Surrogate-model predictions

crystal, space group, case, method, result
Si (elemental silicon), -, Siᵢ–Fᵢ complex, ML-HSE, binding energy E_b (positive if bound) for neutral pair from neutral constituents 2.1 eV
rutile (titanium(IV) oxide), -, Liᵢ–Mg(Ti) complex, surrogate HSE, binding energy E_b (positive if bound) for E_F at midgap 0.18 eV
C, Fd-3m, Ge on C's site next to Zn on C's site, ML-predicted HSE, binding energy E_b (positive if bound) for (Ge(C)–Zn(C))⁻¹ formed from Ge(C)⁰ + Zn(C)⁻¹ -0.23 eV
AlAs (aluminium arsenide), -, Te(As)–La(Al) complex, ML-HSE, binding energy E_b (positive if bound) for neutral pair from neutral constituents 0.07 eV
wurtzite ZnO, P63mc, C on O's site next to Lu on Zn's site, ML-estimated HSE, binding energy E_b (positive if bound) for E_F at midgap -0.04 eV
HfO2, Pca21, interstitial Cr next to interstitial H, ML-predicted HSE, binding energy E_b (positive if bound) for (Crᵢ–Hᵢ)⁺⁴ formed from Crᵢ⁺³ + Hᵢ⁺¹ -0.39 eV
α-aluminium oxide, -, Oᵢ–Zn(Al) complex, surrogate HSE, binding energy E_b (positive if bound) for (Zn(Al)–Oᵢ)⁻¹ formed from Zn(Al)⁻¹ + Oᵢ⁰ 0.25 eV
ordered Hf₀.₅Zr₀.₅O₂, "Pc, #7", "Ta(Zr)–La(Hf) complex, ordered alloy", ML-HSE, binding energy E_b (positive if bound) for E_F at the CBM -0.13 eV
ZnSe (zinc monoselenide), -, N(Se)–Cd(Zn) complex, ML-estimated HSE, binding energy E_b (positive if bound) for E_F at the VBM 0.18 eV
wurtzite AlN, P63mc, vacancy of N next to interstitial Cl, ML-HSE, binding energy E_b (positive if bound) for (Va(N)–Clᵢ)⁺¹ formed from Va(N)⁺¹ + Clᵢ⁰ 2.09 eV
InGaZnO4, P2/m, "N on O's site next to Ta on Ga's site, an ordered alloy", ML-HSE, binding energy E_b (positive if bound) for neutral pair from neutral constituents 2.03 eV
hafnon (hafnium(IV) silicate), -, Ga(Si)–Ga(Si) complex, ML-estimated HSE, binding energy E_b (positive if bound) for (Ga(Si)–Ga(Si))⁺² formed from Ga(Si)⁺¹ + Ga(Si)⁺¹ 0.44 eV
Ge (germanium), -, Hᵢ–Crᵢ complex, ML-estimated HSE, binding energy E_b (positive if bound) for E_F at the CBM 1.4 eV
beta-trisilicon tetranitride, -, Beᵢ–Mg(Si) complex, ML-HSE, binding energy E_b (positive if bound) for (Mg(Si)–Beᵢ)⁺¹ formed from Mg(Si)⁻¹ + Beᵢ⁺² 2.23 eV
low quartz (silicon(IV) oxide), -, Cuᵢ–Si(O) complex, estimated HSE, binding energy E_b (positive if bound) for (Si(O)–Cuᵢ)⁺⁴ formed from Si(O)⁺² + Cuᵢ⁺² -1.51 eV
rhombohedral lanthanum aluminum oxide, -, Fᵢ–Ca(La) complex, surrogate HSE, binding energy E_b (positive if bound) for (Ca(La)–Fᵢ)⁻¹ formed from Ca(La)⁻¹ + Fᵢ⁰ 0.3 eV
zinc blende Si₀.₅Ge₀.₅, "F4̄3m, #216", "Naᵢ–N(Ge) complex, ordered alloy", ML-estimated HSE, binding energy E_b (positive if bound) for (N(Ge)–Naᵢ)⁰ formed from N(Ge)⁻¹ + Naᵢ⁺¹ 0.98 eV
GaAs (gallium monoarsenide), -, Fᵢ–Mo(Ga) complex, ML-predicted HSE, binding energy E_b (positive if bound) for (Mo(Ga)–Fᵢ)⁻¹ formed from Mo(Ga)⁰ + Fᵢ⁻¹ 0.3 eV
2H-tungsten(IV) selenide, "P6₃/mmc, #194", Fᵢ–Cu(W) complex, ML-estimated HSE, binding energy E_b (positive if bound) for E_F at the VBM 0.59 eV
InP (indium monophosphide), -, Crᵢ–Si(In) complex, ML-HSE, binding energy E_b (positive if bound) for (Si(In)–Crᵢ)⁺¹ formed from Si(In)⁺¹ + Crᵢ⁰ 0.2 eV
C-type yttrium(III) oxide, -, Zn(Y)–Ti(Y) complex, surrogate HSE, binding energy E_b (positive if bound) for neutral pair from neutral constituents 3.34 eV
bixbyite In2O3, Ia-3, Sc on In's site next to a vacancy of In, ML-predicted HSE, binding energy E_b (positive if bound) for (Sc(In)–Va(In))⁻³ formed from Sc(In)⁰ + Va(In)⁻³ 0.14 eV
Si2N2O, Cmc21, interstitial Cl next to interstitial Fe, ML-HSE, binding energy E_b (positive if bound) for E_F at the CBM 0.24 eV
monoclinic gallia, -, Naᵢ–F(O) complex, ML-predicted HSE, binding energy E_b (positive if bound) for E_F at the CBM -0.34 eV